Formula & Symmetry & Case & Theory & E_vac − E_VBM [eV] \\
\hline
rhombohedral LiRhS2 (11-23) surface & R3m & - & ML-r²SCAN+rVV10 & 4.78 \\
orthorhombic CdVO3Cl (0 0 1) surface & Pnma & - & ML-r²SCAN+rVV10 & 8.25 \\
Cs8Ag8Bi7AlI40 & P-1 & (001) surface & ML-DFT-r2SCAN & 6.01 \\
monoclinic Mg4MnSe5 (0 1 0) surface & Cm & - & ML-DFT-r2SCAN & 6.14 \\
monoclinic AgAsO2 (0 2 1) surface & P21 & - & ML-DFT-r2SCAN & 5.54 \\
InTeCl & P21/c & (100) surface & ML-r²SCAN+rVV10 & 6.67 \\
triclinic AcGdY2O6 (2 3 -1) surface & P1 & - & ML-DFT-r2SCAN & 4.73 \\
monoclinic La5ScSe7O26 (1 3 0) surface & C2/c & - & ML-DFT-r2SCAN & 6.54 \\
rhombohedral MgCdSSe (11-20) surface & R3m & - & ML-r²SCAN+rVV10 & 6.22 \\
cubic CdGa2O4 (1 1 1) surface & Fd-3m & - & ML-DFT-r2SCAN & 4.49 \\
tetragonal Mg2Cd3Se5 (1 1 2) surface & I-4m2 & - & ML-DFT-r2SCAN & 6.17 \\
BaSnO3 & P4mm & (210) surface & ML-r²SCAN+rVV10 & 5.05 \\